Compound  Symmetry  Functional  dip reflectance [%]
Mn₆C₂PSn₃  C2/m, monoclinic  ML-DFT (r2SCAN)  47.6
La₂AgAl  P2₁/m, monoclinic  ML-DFT (r2SCAN)  52.6
La₂Ni₆Al  R3̄m, rhombohedral  ML-DFT (r2SCAN)  51.6
ScAl2Fe3  P4/mmm  ML-DFT (r2SCAN)  43.5